1. ZrSn8GeO20 (Cmm2): ML-hybrid DFT (HSE06) predicted bandgap energy 3.1 eV
2. NaCo2AgTe6S6 (P4/mmm): ML-hybrid DFT (HSE06) predicted bandgap energy 0.0 eV
3. Rb2S (Fm-3m): ML-hybrid DFT (HSE06) predicted bandgap energy 3.0 eV
4. Zn2TaN3 (Cmc21): ML-HSEsol predicted bandgap energy 3.5 eV
5. Ni17Ge4Se4 (P4mm): ML-hybrid DFT (HSE06) predicted bandgap energy 0.0 eV
6. Co4InS8 (F-43m): ML-hybrid DFT (HSE06) predicted bandgap energy 0.0 eV
7. C14H10BrNO2 (P-1): ML-hybrid DFT (HSE06) predicted bandgap energy 3.3 eV
8. Na2SrSe2 (P-3m1): ML-HSE06 with spin-orbit coupling predicted bandgap energy 3.3 eV
9. C20H18N4O15As2Nd4 (P-1): ML-hybrid DFT (HSE06) (remark: 4f levels left out) predicted bandgap energy 4.4 eV
10. Mn2GeO6 (P42/mnm): ML-hybrid DFT (HSE06) predicted bandgap energy 2.1 eV
11. SnB4O8 (P1): ML-hybrid DFT (HSE06) predicted bandgap energy 5.0 eV
12. Y2ScV3O12 (C2/c): ML-hybrid DFT (HSE06) predicted bandgap energy 4.4 eV
13. KZnSb (P-6m2): ML-hybrid DFT (HSE06) predicted bandgap energy 1.1 eV
14. YPuO5 (C2/c): ML-hybrid DFT (HSE06) predicted bandgap energy 2.8 eV
15. C26H30N8NiS4 (P-1): ML-hybrid DFT (HSE06) predicted bandgap energy 2.9 eV
16. Si2Sn3GeRh6 (P4/mmm): ML-hybrid DFT (HSE06) predicted bandgap energy 0.0 eV
17. Ca2Lu2O7 (R-3m): ML-hybrid DFT (HSE06) predicted bandgap energy 4.7 eV
18. Hg2Ga2Te3Se (C2): ML-G0W0 with spin-orbit coupling predicted bandgap energy 0.8 eV
19. CaHf(AsO4)2 (C2/m): an ML model of an optimally tuned hybrid with spin-orbit coupling predicted bandgap energy 7.0 eV
20. C24H30Y2O18P6 (P-1): ML-hybrid DFT (HSE06) predicted bandgap energy 4.7 eV
21. MgMo6Se8 (P-1): ML-hybrid DFT (HSE06) predicted bandgap energy 0.1 eV
22. Rb3SrCe2O6 (C2/m): ML-hybrid DFT (HSE06) predicted bandgap energy 0.0 eV
23. MoAuIn3AsNi4 (C2): ML-G0W0 with spin-orbit coupling predicted bandgap energy 0.4 eV
24. Fr2MgZnNi2H10 (P1): ML-hybrid DFT (HSE06) predicted bandgap energy 2.6 eV
25. La2Ta2In2N5O5 (Pc): ML-DD-r2SCANH with spin-orbit coupling predicted bandgap energy 1.5 eV
26. Ni20Co7Mn8O35 (R-3): ML-hybrid DFT (HSE06) predicted bandgap energy 2.9 eV
27. Lu4Ti5Cu5Bi6O30 (I4/m): ML-DD-r2SCANH with spin-orbit coupling predicted bandgap energy 2.8 eV
28. Zr2SiN4 (P21/c): ML-DD-r2SCANH with spin-orbit coupling predicted bandgap energy 2.9 eV
29. Tm5SiS5 (C2/m): ML-hybrid DFT (HSE06) (remark: 4f levels left out) predicted bandgap energy 0.0 eV
30. K2CeCl5 (Pnma): ML-hybrid DFT (HSE06) predicted bandgap energy 4.4 eV
31. Pb2MnS3 (Imm2): ML-hybrid DFT (HSE06) predicted bandgap energy 1.6 eV
32. ZnTeF6 (R-3): ML-hybrid DFT (HSE06) predicted bandgap energy 4.9 eV